Rough figures, taken from calculations and perturbed at random

HfZrO4 (space group Pc), substitutional Ta on the Hf sublattice next to interstitial O, an ordered alloy
functional: approximate HSE06
remark: the host may rearrange around Ta_Hf–O_i(+3); the host may rearrange around O_i(+2)
stabilization energy of the pair in Ta_Hf(+1) + O_i(+2) → Ta_Hf–O_i(+3): -0.5 eV

alpha-quartz SiO2 (space group P3221), complex of C at an O site and a P atom occupying a Si site
functional: approximate HSE06
fixed-charge binding energy (q = +1): 0.13 eV